Estimates for ideal, clean interfaces

compound	method	remark	work of separation [J/m²]
PrMg(110) [Pm-3m] deposited on HfH2(112) [I4/mmm]	surrogate r2SCAN+rVV10	-	2.02
RhSi(110) [P2_13] deposited on CuInS2(110) [I-42d]	surrogate r2SCAN+rVV10	this method failed a lab check: work of separation	1.19
Pd(111)/orthorhombic perovskite-type YAlO3(001) interface	surrogate r2SCAN+rVV10	this method failed a lab check: a work of adhesion's change between two substrates	1.5
Ba(110) on Zr-ended Zr2SnC(0001) (211 MAX structure)	surrogate r2SCAN+rVV10	this method has passed no lab check, and failed one on pairs that react	1.59
Sr(001)/C(111) (diamond type) interface	surrogate r2SCAN+rVV10	this method failed its lab check	1.25
TaAs(001) [I4_1md] deposited on LaZn5(11-21) [P6/mmm]	surrogate r2SCAN+rVV10	-	3.56
P213 RuSi(110) on P213 OsSi(110)	surrogate r2SCAN+rVV10	-	5.67
V2O5(001) [P2_1/m] deposited on CaPtO3(010) [Cmcm]	surrogate r2SCAN+rVV10	-	1.84
GaSb(100) [F-43m] deposited on Sc2S3(001) [Fddd]	surrogate r2SCAN+rVV10	-	0.63
Fm-3m PrH2(110) on F-43m ErNiSb(110)	surrogate r2SCAN+rVV10	this method failed a lab check: work of separation	1.55
V3Sn(100) [Pm-3n] deposited on TaS2(0001) [P6_3/mmc]	surrogate r2SCAN+rVV10	-	2.26
Rh(111)/Si-terminated A15-type Mo3Si(110) interface	surrogate r2SCAN+rVV10	this method has passed no lab check, and failed one on pairs that react	4.66
Bi2Ru2O7(100) [Fd-3m] deposited on IrF3(10-14) [R-3c]	surrogate r2SCAN+rVV10	this method failed a lab check: work of separation	2.12
I41md NbAs(001) on Im-3m V(100)	surrogate r2SCAN+rVV10	-	4.74
P-6m2 WC(10-10) on R-3m Ca2AsI(0001)	surrogate r2SCAN+rVV10	this method failed a lab check: work of separation	0.37
Ir(111)/B-terminated CuAl2-type W2B(001) interface	surrogate r2SCAN+rVV10	this method has passed no lab check, and failed one on pairs that react	4.67
TiW(100) [Fd-3m] [bcc (100)] deposited on LiPd(0001) [P-6m2]	surrogate r2SCAN+rVV10	-	3.93
CoSn(0001) [P6/mmm] deposited on Pd(111) [Fm-3m]	surrogate r2SCAN+rVV10	-	3.73
Mo3Ga(110) [Pm-3n] deposited on MgB2(10-11) [P6/mmm]	surrogate r2SCAN+rVV10	-	4.04
Pd2Si(0001) [P-62m] deposited on GaN(0001)B [P6_3mc]	surrogate r2SCAN+rVV10	this method failed a lab check: work of separation	2.55
CoSi2(110) [Fm-3m] deposited on Zn2V2O7(021) [C2/m]	surrogate r2SCAN+rVV10	this method failed a lab check: work of separation	1.31
TiSi(110) [Pnma] deposited on Cd(0001) [P6_3/mmc]	surrogate r2SCAN+rVV10	-	1.45
YNi2(111) [Fd-3m] deposited on SrMg2Bi2(0001) [P-3m1]	surrogate r2SCAN+rVV10	this method failed a lab check: work of separation	2.07
Ta2AlC(0001) [P6_3/mmc] deposited on GeO2(101) [P4_2/mnm]	surrogate r2SCAN+rVV10	this method failed a lab check: work of separation	5.14